Estimates from a network trained on simulations for materials that may not exist:

monoclinic Na$_3$PdRh$_3$S$_8$ in Cm, no. 8 was studied in ML-r²SCAN, where its heat of formation equals -0.78 eV atom⁻¹. tetragonal CaFe$_4$C$_3$ in P4/mmm, no. 123 was studied in ML-r²SCAN, where its bulk modulus B$_0$ equals 132 GPa.